Predictions of a model fitted to DFT for known or invented materials:

1. O6TeZr2 in P2_1/c, (010) surface, from the bulk band edges: ML-HSE06 valence band maximum below the vacuum level 7.05 eV
2. trigonal BaMg2Sb2(0001) grown on tetragonal ThOTe(001): ML-r2SCAN+rVV10 (remark: this method failed a lab check) work of separation W_sep 0.43 J m⁻²